Estimated by a model fitted to DFT

[surrogate r2SCAN+rVV10] P4/nmm Ta2Se(001)/Pnma TiB(001): work of separation = 1.35 J/m²
[surrogate r2SCAN+rVV10] Fd-3m ZrMo2(111)/Fd-3m SrPd2(111): work of separation = 3.79 J/m²